Rough figures, taken from calculations and perturbed at random

With approximate HSE06, we obtain for a complex of substitutional Ge on the Al sublattice and Si replacing an Al atom in α-Al2O3 a defect-pair binding energy for Ge_Al(-1) + Si_Al(+1) → Ge_Al–Si_Al(0) of 0.52 eV.
Calculations on S(i) in the -2 charge state in YOF (rhombohedral) with approximate r2SCAN (remark: In r2SCAN a form with the displaced host atom further from the guest, or the host further rearranged, lies up to 0.2 eV below the lowest compact form) yield a long-range migration barrier (within the (0 0 1) plane) of 0.75 eV.